# Properties predicted by machine learning for possibly hypothetical materials

With ML-DFT (r2SCAN), we obtain for La2Sb3H3O12 (I41/amd) an effective hole mass of 8 m_e.
With ML-DFT (r2SCAN), we obtain for Cs10Rb2SnHgF18 (P21, no. 4) an effective hole mass of 15 m_e.
With ML-r²SCAN+rVV10, we obtain for Cs3Sc3PuS8 (R-3m, no. 166) an effective hole mass of 1.5 m_e.
With ML-DFT (r2SCAN), we obtain for KEuCaWO6 (P1, no. 1) an effective hole mass of 10 m_e.
Calculations on PrFeNiO4 (P1, no. 1) with ML-DFT (r2SCAN) yield an effective hole mass of 1.9 m_e.
With ML-r²SCAN, averaged at 300 K, over all directions, we obtain for Nd3MnAlS7 (P63, no. 173) a direction-averaged hole mass of 2.9 m_e.
With ML-r²SCAN+rVV10, we obtain for In3Te2I8Br (P-3m1, no. 164) an effective hole mass of 2.1 m_e.
With ML-DFT (r2SCAN), we obtain for Rb8Y2MgHgF18 (Pbcm, no. 57) an effective hole mass of 16 m_e.
Calculations on C7H8ClN3O4 (Cc, no. 9) with ML-r²SCAN+rVV10 yield an effective hole mass of 10 m_e.
With ML-DFT (r2SCAN), we obtain for Rb3TaO3(O2) (P21/c, no. 14) an effective hole mass of 21 m_e.
Calculations on C8H18N4O4 (P21/c, no. 14) with ML-r²SCAN+rVV10 yield an effective hole mass of 9 m_e.
Calculations on CsMgFeCl6 (P312) with ML-r²SCAN+U+rVV10 yield an effective hole mass of 10 m_e.
Calculations on NaTl2AsCl6 (R-3) with ML-r²SCAN+rVV10 yield an effective hole mass of 3.1 m_e.
Calculations on NaAsO3NH3 (P21/c) with ML-DFT (r2SCAN) yield an effective hole mass of 14 m_e.
With ML-DFT (r2SCAN), we obtain for Y9Ti3AlHg2O21 (Amm2) an effective hole mass of 2.4 m_e.
With ML-DFT (r2SCAN), we obtain for SrAlO(BO3) (Pbam, no. 55) an effective hole mass of 4 m_e.